* trigonal BaMg2Bi2 (0001) contacted by body-centered cubic V (100): ML-r2SCAN+rVV10 with HSE06 band edges (remark: this method failed a lab check) electron Schottky barrier 0.1 eV
* orthorhombic SrZrO3 (001) contacted by L12 ScRh3 (100), fit 4: ML-r2SCAN+rVV10 with HSE06 band edges (remark: this method failed a lab check) electron Schottky barrier 1.2 eV
* cubic SrSe (100) contacted by tetragonal TiAl3 (001): ML-r2SCAN+rVV10 with HSE06 band edges (remark: this method failed a lab check) electron Schottky barrier 0.5 eV
* wurtzite-derived Zn2PN3 (100) contacted by cubic CoSi (110): ML-r2SCAN+rVV10 with HSE06 band edges (remark: this method failed a lab check) electron Schottky barrier 2.0 eV
* rhombohedral MgPSe3 (0001) contacted by CdI2-type PdTe2 (0001): ML-r2SCAN+rVV10 with HSE06 band edges (remark: this method failed a lab check) electron Schottky barrier 1.1 eV
* Fm-3m Ir(100) on Cc BiScO3(010): ML-r2SCAN+rVV10 with HSE06 band edges (remark: this method failed a lab check) electron Schottky barrier 1.4 eV
* InSe (0001) [P-6m2] contacted by face-centered cubic Rh (110): ML-r2SCAN+rVV10 with HSE06 band edges (remark: this method failed a lab check) electron Schottky barrier 0.3 eV
* hexagonal InN (10-10) contacted by hexagonal LaZn5 (0001): ML-r2SCAN+rVV10 with HSE06 band edges (remark: this method failed a lab check) electron Schottky barrier -0.8 eV